Al12In4B16PdPt3 (Cm) by ML-r²SCAN => shear sound velocity 3.59 km/s
Rh4Zn3Al (C2/m) by ML-r²SCAN => shear sound velocity 3.05 km/s
GdAl6CoCuNiPd2 (I4mm) by ML-r²SCAN => shear sound velocity 3.22 km/s
Sb2TaPt6 (C2/m) by ML-r2SCAN+rVV10 => shear sound velocity 1.66 km/s